ML estimates for possibly hypothetical materials (not calculations).

Task: estimate the ML-r²SCAN+rVV10 result for C4H10BClN2O (P-1).
Answer: estimated bandgap 5.2 eV

Task: estimate the ML-DFT-r2SCAN result for ZnMg₃CsP₃ (Pmm2).
Answer: estimated bandgap 1.6 eV

Q: What does ML-DFT-r2SCAN give for TiAgSbZn (F4̄3m)?
A: The estimated bandgap is 0.0 eV.

Q: What does ML-DFT-r2SCAN give for Be2GeON2 (P21)?
A: The estimated bandgap is 4.7 eV.

Task: estimate the ML-r²SCAN+rVV10 result for Bi₂Ni₂TiZr (P6/mmm).
Answer: estimated bandgap 0.0 eV

Q: What does ML-DFT-r2SCAN give for PtMgGd₂O₆ (P2₁)?
A: The estimated bandgap is 2.6 eV.

Q: What does ML-r²SCAN+rVV10 give for Cd₂CsCl₄ (Fddd)?
A: The estimated bandgap is 1.3 eV.

Q: What does ML-DFT-r2SCAN give for Nb₂IrLa₈ (C2/m)?
A: The estimated bandgap is 0.0 eV.

Task: estimate the ML-r²SCAN+rVV10 result for LaRbSi₂Te₂O₁₂ (P3̄).
Answer: estimated bandgap 4.2 eV

Q: What does ML-r²SCAN+rVV10 give for Sc₄Sb₃Te (P6₃/mmc)?
A: The estimated bandgap is 0.0 eV.

Task: estimate the ML-DFT-r2SCAN result for Ti3Os2GaCu3 (P4/nmm).
Answer: estimated bandgap 0.0 eV

Task: estimate the ML-DFT-r2SCAN result for RuSnBa₂O₆ (P1̄).
Answer: estimated bandgap 0.2 eV

Q: What does ML-DFT-r2SCAN give for Co₄Ga₁₂PN₁₅ (Pnma)?
A: The estimated bandgap is 0.2 eV.

Task: estimate the ML-DFT-r2SCAN result for ScNi2B2 (C2/m).
Answer: estimated bandgap 0.0 eV

Task: estimate the ML-r²SCAN+rVV10 result for HfNaCsTe₃ (P1).
Answer: estimated bandgap 1.1 eV

Task: estimate the ML-DFT-r2SCAN result for Pt₅Ga₆In₃Sc₁₀Mg₂ (P6₃/mcm).
Answer: estimated bandgap 0.0 eV